Values estimated by a neural network for known or invented materials

Pd9Pb (P4/mmm) was studied in ML-r2SCAN meta-GGA, where its bulk modulus equals 167 GPa.
CaNiF6 (P4/n) was studied in ML-r2SCAN+U+rVV10, where its bulk modulus equals 43.7 GPa.
Within ML-r2SCAN meta-GGA, NaSbSe2 (R3) is found to have a bulk modulus of 16.7 GPa.
Within ML-r2SCAN meta-GGA, Ca2NiCu2 (Immm) is found to have a bulk modulus of 61 GPa.
V2CuZn3 (P63/mmc) was studied in ML-r2SCAN meta-GGA, where its bulk modulus equals 130 GPa.
La2YBe2Sn4 (I4/mmm) was studied in ML-r2SCAN+rVV10, where its bulk modulus equals 67 GPa.
Within ML-r2SCAN meta-GGA, MoRh2Mg (I-4m2) is found to have a bulk modulus of 201 GPa.
SrMgMo3O8 (P63mc) was studied in ML-r2SCAN+U, where its bulk modulus equals 112 GPa.
Within ML-r2SCAN meta-GGA, Sr3Ni2As3 (P6/mmm) is found to have a bulk modulus of 63 GPa.
Within ML-r2SCAN+rVV10, Sn7Te10 (R-3m) is found to have a bulk modulus of 31.5 GPa.
Within ML-r2SCAN+rVV10, KAlSiS4 (I-4) is found to have a bulk modulus of 24.1 GPa.
Ca4HfTiGe2O12 (P3221) was studied in ML-r2SCAN meta-GGA, where its bulk modulus equals 166 GPa.
K2Li2ZrO4 (P1) was studied in ML-r2SCAN meta-GGA, where its bulk modulus equals 46.8 GPa.
Within ML-r2SCAN meta-GGA, Ta18Ti19Si17 (R3m) is found to have a bulk modulus of 179 GPa.
Within ML-r2SCAN meta-GGA, Sr2Ca6IrPt (Fm-3m) is found to have a bulk modulus of 29.3 GPa.
VCu2 (P63mc) was studied in ML-r2SCAN meta-GGA, where its bulk modulus equals 157 GPa.
Within ML-r2SCAN+rVV10, NaMgAs3O9 (P-1) is found to have a bulk modulus of 72 GPa.
Within ML-r2SCAN meta-GGA, La4Rh3In (R-3m) is found to have a bulk modulus of 73 GPa.
Sc3Si11C10N4 (Pmm2) was studied in ML-DFT (PBEsol), where its bulk modulus equals 205 GPa.
Zr6PbBr12 (R-3) was studied in ML-r2SCAN+rVV10, where its bulk modulus equals 26.0 GPa.
Within ML-r2SCAN meta-GGA, Ag3F4 (P63/m) is found to have a bulk modulus of 60 GPa.
Within ML-DFT (PBEsol), Ti4Si10B6Ir5 (Pm) is found to have a bulk modulus of 205 GPa.
V7Tc7Fe3Al4B14 (Amm2) was studied in ML-r2SCAN meta-GGA, where its bulk modulus equals 259 GPa.
Within ML-r2SCAN meta-GGA, La3In4Sn2 (C2/m) is found to have a bulk modulus of 55 GPa.